| Crystal | Space group | Theory | Tensile surface stress averaged over directions [N/m] |
|---|---|---|---|
| SmFeTeAs3 (321) | P4/ncc | ML-DFT-r2SCAN | 0.43 |
| K2RbTaSe4 (001) | Fddd | ML-r²SCAN+rVV10 | 0.12 |
| Y3CuAl3 (010) | C2/m | ML-DFT-r2SCAN | 0.75 |
| Ba3InGa (110) | Cmcm | ML-DFT-r2SCAN | 0.34 |